# A fitted model's guesses for known or invented materials (not simulated directly)

With ML-r2SCAN meta-GGA, we obtain for Co2Si on In2AsP(110) an interface energy of 1.43 J/m².
Calculations on the indium arsenide (110)–ScCo interface with ML-r2SCAN meta-GGA yield an interface energy of -0.22 J/m².
With ML-r2SCAN meta-GGA, we obtain for the 3C-SiC (100)–lutetium diboride interface an interface energy of 2.40 J/m².
Calculations on the indium phosphide (100)–MoIr3 interface with ML-r2SCAN meta-GGA yield an interface energy of 0.95 J/m².
With ML-r2SCAN meta-GGA, we obtain for the zinc oxide (000-1)–TaPd2 interface an interface energy of -0.22 J/m².
Calculations on the indium arsenide (110)–Hf3Si2 interface with ML-r2SCAN meta-GGA yield an interface energy of 0.60 J/m².
With ML-r2SCAN meta-GGA, we obtain for ZrGa2 on ZnO(0001) an interface energy of -2.09 J/m².
Calculations on TiNi on diamond(001) with ML-r2SCAN meta-GGA yield an interface energy of 2.85 J/m².
With ML-r2SCAN meta-GGA, we obtain for the InGaAs2 (001)–ZrPd3 interface an interface energy of 1.00 J/m².
With ML-r2SCAN meta-GGA, we obtain for the AlGaN2 (000-1)–dinickel germanide interface an interface energy of 2.14 J/m².
Calculations on the gallium arsenide (110)–tungsten monoboride interface with ML-r2SCAN meta-GGA yield an interface energy of 1.95 J/m².
Calculations on the O-terminated diamond (111)–LaIr5 interface with ML-r2SCAN meta-GGA yield an interface energy of -2.73 J/m².